Machine-learning estimates, not calculations

With surrogate r2SCAN+rVV10, we obtain for cubic ZnS(110) covered by cubic Fe(110) (remark: this method failed a lab check: work of separation) a work of separation of 1.74 J/m².

With surrogate r2SCAN+rVV10, we obtain for hexagonal Tc(101̄1) covered by cubic SrHg(111) a work of separation of 2.4 J/m².

Calculations on hexagonal MoTe₂(0001) covered by hexagonal Mg(0001) with surrogate r2SCAN+rVV10 (remark: this method failed a lab check: work of separation) yield a work of separation of 0.45 J/m².

With surrogate r2SCAN+rVV10, we obtain for tetragonal CaHCl(001) covered by hexagonal Hf₅Ge₃(101̄0) (remark: this method failed a lab check: work of separation) a work of separation of 0.61 J/m².

Calculations on Cmc21 MoP2(111) on I41md NbP(103) with surrogate r2SCAN+rVV10 yield a work of separation of 2.01 J/m².

With surrogate r2SCAN+rVV10, we obtain for tetragonal MgF₂(100) covered by hexagonal NbSe₂(0001) (remark: this method failed a lab check: work of separation) a work of separation of 0.23 J/m².

Calculations on P63/mmc Os(0001) on R-3c AlF3(11-20) with surrogate r2SCAN+rVV10 (remark: this method failed a lab check: work of separation) yield a work of separation of 0.49 J/m².

Calculations on tetragonal HfH₂(101) covered by orthorhombic AuSn₄(001) with surrogate r2SCAN+rVV10 yield a work of separation of 1.36 J/m².